CaMgZnAs2 (P3m1) by ML-HSE06 with spin-orbit coupling → estimated band gap 1.39 eV
AgKCdSiSe4 (P3m1) by ML-DFT-HSE06 → estimated band gap 1.52 eV
AgSc5Se5S3 (P-43m) by ML-DFT-HSE06 → estimated band gap 1.90 eV
AcY3P4 (Cmmm) by ML-DFT-HSE06 → estimated band gap 0.00 eV
CdTeSe (P213) by ML-DFT-HSE06 → estimated band gap 1.15 eV
La4Se5S (C2/c) by ML-DFT-HSE06 → estimated band gap 1.68 eV
Cd14SnSe16 (Pma2) by ML-DFT-HSE06 → estimated band gap 1.31 eV
AlCoN2 (I212121) by ML-DFT-HSE06 → estimated band gap 1.18 eV
LaRhIrSi2 (I-4m2) by ML-DFT-HSE06 → estimated band gap 0.00 eV
K4Al3Ge12Bi12Mo2 (Cmcm) by ML-DFT-HSE06 → estimated band gap 0.03 eV
C16H12FIO2S (P-1) by ML-DFT-HSE06 → estimated band gap 3.90 eV
K3Ni4S13F·3H2O (P-1) by ML-DFT-HSE06 → estimated band gap 2.53 eV
K6InGaCuSn13Ir (P21) by ML-DFT-HSE06 → estimated band gap 0.80 eV
SrGeAsP (I212121) by ML-HSE06+D3 → estimated band gap 1.17 eV
Tm2TcO5 (I4/m) by ML-DFT-HSE06 (remark: 4f levels left out) → estimated band gap 2.22 eV
Sr2PoGe2O8 (P21) by ML-DFT-HSE06 → estimated band gap 4.59 eV
NaSrB2HO5 (P-1) by ML-DFT-HSE06 → estimated band gap 6.28 eV
HfTcFeSb (F-43m) by ML-DFT-HSE06 → estimated band gap 1.05 eV
Mg2Sn3O8 (P4332) by ML-DFT-HSE06 → estimated band gap 4.32 eV
Sr2MgZrNbW2N9 (P21) by ML-DFT-HSE06 → estimated band gap 3.23 eV
Be3TeO6 (P3212) by ML-DFT-HSE06 → estimated band gap 5.17 eV
AuP2O6 (I-4) by ML-DFT-HSE06 → estimated band gap 2.15 eV
Cu2AlSi (R3m) by ML-DFT-HSE06 → estimated band gap 0.00 eV
K3Co4B4O13 (Pca21) by ML-DFT-HSE06 → estimated band gap 1.96 eV